Estimated by a model fitted to DFT

We ran ML-estimated HSE06 on B on Hf's site next to O on Hf's site in monoclinic HfO2 in P21/c and found that its pairing energy (B_Hf^-1 + O_Hf^-1 ⇌ (B_Hf–O_Hf)^-2, isolated defects minus complex) is 0.84 eV.